Surrogate-model predictions

C on P's site next to interstitial Ni in zinc-blende InP (space group F-43m) was studied in estimated hybrid DFT (HSE06), where its E_b for E_F at the VBM (positive if bound) equals 1 eV. Within estimated hybrid DFT (HSE06), the Al_C–As_Si pair in 4H-SiC (space group No. 186) is found to have an E_b for Al_C¹⁺ + As_Si¹⁺ → (Al_C-As_Si)²⁺ (positive if bound) of 0.33 eV. The Cl_O–Kᵢ pair in beta-Ga₂O₃ (space group No. 12) was studied in estimated hybrid DFT (HSE06), where its E_b for neutral pair from neutral constituents (positive if bound) equals -0.37 eV. Within ML-estimated hybrid DFT (HSE06), the S_N–V_N pair in GaN is found to have an E_b for S_N¹⁺ + V_N⁰ → (S_N-V_N)¹⁺ (positive if bound) of 0.42 eV. The W_Sn–V_Sn pair in alpha-SnO (space group No. 129) was studied in ML-estimated hybrid DFT (HSE06), where its E_b for E_F at the CBM (positive if bound) equals 1.06 eV. Within ML-hybrid DFT (HSE06), the In_Zr–W_Zr pair in ordered Hf₀.₅Zr₀.₅O₂ (space group No. 7) (an ordered alloy) is found to have an E_b for In_Zr⁰ + W_Zr²⁺ → (In_Zr-W_Zr)²⁺ (positive if bound) of 0.18 eV. The F_S–Se_S pair in 2H-MoS₂ (space group No. 194) was studied in ML-estimated hybrid DFT (HSE06), where its E_b for F_S¹⁺ + Se_S⁰ → (F_S-Se_S)¹⁺ (positive if bound) equals 0.03 eV. The Cl_O–Clᵢ pair in rhombohedral perovskite LaAlO₃ was studied in estimated hybrid DFT (HSE06), where its E_b for Cl_O¹⁺ + Clᵢ¹⁻ → (Cl_O-Clᵢ)⁰ (positive if bound) equals 0.6 eV.